a film of PtTe₂(0001) (P3̄m1) on PbBrF(001) (P4/nmm) was studied in ML-r²SCAN+rVV10 (remark: this method failed a lab check), where its W_sep equals 0.3 J m-2. Within ML-r²SCAN+rVV10, a film of K₃AuO(100) (Pm3̄m) on LaSF(101) (P4/nmm), fit 3 (remark: this method failed a lab check) is found to have a W_sep of 1.1 J m-2. P63/mmc Co(10-11) on F-43m ZnS(111)A was studied in ML-r²SCAN+rVV10 (remark: this method failed a lab check), where its W_sep equals 1.8 J m-2. a film of ZnS(110) (F4̄3m) on PbSe(100) (Fm3̄m) was studied in ML-r²SCAN+rVV10 (remark: this method failed a lab check), where its W_sep equals 0.3 J m-2.